These calculated values have been blurred a little, so none is exact

{"formula": "InGaZnO4", "sg": "P2/m", "case": "Li on Zn's site next to Li on Zn's site, an ordered alloy", "xc": "approximate HSE06", "remark": "the host may rearrange around Li_Zn–Li_Zn(0)", "transition level above valence band (0/-1) [eV]": 0.18}